Surrogate-model predictions

At the ML-estimated hybrid DFT (HSE06) level, a P-on-In antisite defect paired with B replacing In (PIn–BIn) in zinc-blende indium phosphide [F-43m, #216] shows a binding energy (positive if they attract) (B_In(0) + P_In(+1) → B_In–P_In(+1)) of 0.12 eV.
At the ML-hybrid DFT (HSE06) level, Sb at a substitutional site paired with O at a substitutional site (SbGe–OGe) in diamond-cubic germanium [Fd-3m, #227] shows a binding energy (positive if they attract) (Fermi level at mid-gap) of 1.02 eV.
At the surrogate hybrid DFT (HSE06) level, Li on Ga's site next to Lu on Ga's site in wurtzite GaN [P63mc] shows a binding energy (positive if they attract) (Fermi level at the conduction band's bottom) of 0.16 eV.
At the ML-predicted hybrid DFT (HSE06) level, Sc replacing Si paired with Fe replacing Hf (ScSi–FeHf) in zircon-type hafnium silicate shows a binding energy (positive if they attract) (between neutral defects) of 0.96 eV.
At the estimated hybrid DFT (HSE06) level, an interstitial Cr atom paired with S at a substitutional site (Cr_i–S_Si) in silicon-I shows a binding energy (positive if they attract) (S_Si(+1) + Cr_i(+1) → S_Si–Cr_i(+2)) of 0.43 eV.
At the ML-estimated hybrid DFT (HSE06) level, an interstitial vanadium atom paired with an As-site vacancy in ZB gallium arsenide shows a binding energy (positive if they attract) (v_As(+1) + vanadium_i(+1) → v_As–vanadium_i(+2)) of 1.01 eV.
According to ML-estimated hybrid DFT (HSE06), an interstitial Fe atom paired with Ta replacing Zn (Fe_i–Ta_Zn) in wurtzite zinc oxide has a binding energy (positive if they attract) (Ta_Zn(+3) + Fe_i(+1) → Ta_Zn–Fe_i(+4)) of -1.52 eV.
According to surrogate hybrid DFT (HSE06), Na on Zn's site next to Sc on Zn's site in InGaZnO4 [P2/m] (an ordered alloy) has a binding energy (positive if they attract) (Na_Zn(0) + Sc_Zn(+1) → Na_Zn–Sc_Zn(+1)) of 0.15 eV.
At the ML-predicted hybrid DFT (HSE06) level, Fe on Zr's site next to Si on Zr's site in HfZrO4 [Pc] (an ordered alloy) shows a binding energy (positive if they attract) (between neutral defects) of 0.37 eV.
At the estimated hybrid DFT (HSE06) level, Nb replacing W paired with Fe replacing W (NbW–FeW) in 2H-tungsten disulfide [P6_3/mmc, #194] shows a binding energy (positive if they attract) (Fe_W(0) + Nb_W(-1) → Fe_W–Nb_W(-1)) of -0.07 eV.
According to ML-hybrid DFT (HSE06), Ti replacing In paired with Mg replacing In (TiIn–MgIn) in CuAu-type InGaAs2 (an ordered alloy) has a binding energy (positive if they attract) (Mg_In(-1) + Ti_In(+1) → Mg_In–Ti_In(0)) of 0.25 eV.
According to estimated hybrid DFT (HSE06), Ru at a substitutional site paired with Mg at a substitutional site (RuC–MgC) in cubic diamond (carbon) has a binding energy (positive if they attract) (Mg_C(0) + Ru_C(+2) → Mg_C–Ru_C(+2)) of 4.66 eV.